# Approximate values from a learned model for real and hypothetical materials (not first-principles results)

With ML-r2SCAN, we obtain for Cu₂Ho₃RbTe₂Se₂ (C222) (remark: 4f levels left out) an estimated bandgap of 0.09 eV.
Calculations on WRe2Ir3 (P2/c) with ML-r2SCAN yield an estimated bandgap of 0.00 eV.
With ML-r2SCAN, we obtain for Rh₇Al₃P₂ (P3̄1m) an estimated bandgap of 0.00 eV.
With ML-r2SCAN, we obtain for Mo₅Ni₃Ti₆N₉ (P2₁2₁2) an estimated bandgap of 0.00 eV.